Machine-learning estimates, not calculations

estimated r²SCAN+rVV10 run on cubic LuMg(100)/cubic Y2Ti2O7(100) junction (remark: this method failed a lab check: work of separation) finished: work of separation W_sep = 2.31 J/m²
estimated r²SCAN+rVV10 run on Pm-3n Nb3Au(100) on I4/mmm Ca4As2O(001) (remark: this method failed a lab check: work of separation) finished: work of separation W_sep = 1.56 J/m²
estimated r²SCAN+rVV10 run on tetragonal MnIr(110)/rhombohedral Pd20Te7(11-20) junction finished: work of separation W_sep = 3.25 J/m²
estimated r²SCAN+rVV10 run on Fm-3m Cu(110) on R-3m NaN3(01-12) (remark: this method failed a lab check: work of separation) finished: work of separation W_sep = 0.65 J/m²
estimated r²SCAN+rVV10 run on cubic CaSe(100)/cubic NaBr(100) junction finished: work of separation W_sep = 0.69 J/m²
estimated r²SCAN+rVV10 run on Pm-3m PdCu3(110) on Pnnm Zr2Se(110) finished: work of separation W_sep = 3.48 J/m²
estimated r²SCAN+rVV10 run on rhombohedral Ba3Nb2O8(01-12)/rhombohedral SmSI(0001) junction finished: work of separation W_sep = 0.3 J/m²
estimated r²SCAN+rVV10 run on hexagonal YCu5(10-10)/rhombohedral RbHoSe2(11-20) junction (remark: this method failed a lab check: work of separation) finished: work of separation W_sep = 1.36 J/m²
estimated r²SCAN+rVV10 run on cubic YPt3(111)/cubic PtAl(111) junction finished: work of separation W_sep = 3.45 J/m²
estimated r²SCAN+rVV10 run on hexagonal Pm(0001)/cubic HoTl(100) junction finished: work of separation W_sep = 2.33 J/m²
estimated r²SCAN+rVV10 run on TiSi2(001) (Fddd)/hexagonal Hf5Al3N(0001) junction finished: work of separation W_sep = 3.41 J/m²
estimated r²SCAN+rVV10 run on hexagonal TaB2(10-12)/rhombohedral BaSiF6(11-20) junction (remark: this method failed a lab check: work of separation) finished: work of separation W_sep = 0.92 J/m²
estimated r²SCAN+rVV10 run on cubic Ni3Ge(111)/cubic SrCl2(111) junction (remark: this method failed a lab check: work of separation) finished: work of separation W_sep = 0.55 J/m²
estimated r²SCAN+rVV10 run on cubic YIr2(100)/orthorhombic Ta3I7(001) junction (remark: this method failed a lab check: work of separation) finished: work of separation W_sep = 0.95 J/m²
estimated r²SCAN+rVV10 run on P42/ncm AuI(001) on P3121 Te(10-10) finished: work of separation W_sep = 0.21 J/m²
estimated r²SCAN+rVV10 run on hexagonal TaB2(0001)/hexagonal GaN(0001)B junction (remark: this method failed a lab check: work of separation) finished: work of separation W_sep = 4.39 J/m²
estimated r²SCAN+rVV10 run on Pnnm PtGe2(101) on P-4m2 HgCdTe2(100) [zincblende (110)] (remark: this method failed a lab check: work of separation) finished: work of separation W_sep = 0.85 J/m²
estimated r²SCAN+rVV10 run on cubic CsCl(110)/orthorhombic NaAlF4(010) junction finished: work of separation W_sep = 0.33 J/m²
estimated r²SCAN+rVV10 run on monoclinic AlNbO4(001)/tetragonal Sm2O2Te(101) junction finished: work of separation W_sep = 0.85 J/m²
estimated r²SCAN+rVV10 run on tetragonal TiGa3(001)/rhombohedral RbLaO2(10-14) junction (remark: this method failed a lab check: work of separation) finished: work of separation W_sep = 1.26 J/m²
estimated r²SCAN+rVV10 run on pyrite-type PdAs2(110)/hexagonal ScB2(11-20) junction finished: work of separation W_sep = 2.37 J/m²
estimated r²SCAN+rVV10 run on B2 NdHg(100)/face-centered cubic Rh(111) junction finished: work of separation W_sep = 4.1 J/m²
estimated r²SCAN+rVV10 run on Fm-3m LaBi(100) on Pnma SrY2O4(001) (remark: this method failed a lab check: work of separation) finished: work of separation W_sep = 1.01 J/m²
estimated r²SCAN+rVV10 run on tetragonal Nb5Si3(110)/cubic ScPtSb(110) junction (remark: this method failed a lab check: work of separation) finished: work of separation W_sep = 2.88 J/m²
estimated r²SCAN+rVV10 run on La(111)/VC(001) stack (remark: this method has passed no lab check, and failed one on pairs that react) finished: work of separation W_sep = 2.49 J/m²
estimated r²SCAN+rVV10 run on P-3m1 Rb2PtC2(10-10) on P63mc GaN(10-10) finished: work of separation W_sep = 0.57 J/m²
estimated r²SCAN+rVV10 run on TiSi2(001) (Fddd)/cubic FeNi3(111) junction finished: work of separation W_sep = 4.47 J/m²
estimated r²SCAN+rVV10 run on P63/mmc La(0001) on P6/mmm LaCu2(10-10) finished: work of separation W_sep = 2.86 J/m²
estimated r²SCAN+rVV10 run on tetragonal Pt2Si(112)/rhombohedral KDyS2(10-14) junction (remark: this method failed a lab check: work of separation) finished: work of separation W_sep = 1.06 J/m²
estimated r²SCAN+rVV10 run on cubic LaRh2(111)/cubic Laves phase ScNi2(110) junction finished: work of separation W_sep = 3.25 J/m²
estimated r²SCAN+rVV10 run on cubic MgAg(110)/tetragonal NbAs(103) junction finished: work of separation W_sep = 1.73 J/m²
estimated r²SCAN+rVV10 run on delafossite PtCoO2(0001)/cubic Li2Se(111) junction (remark: this method failed a lab check: work of separation) finished: work of separation W_sep = 1.82 J/m²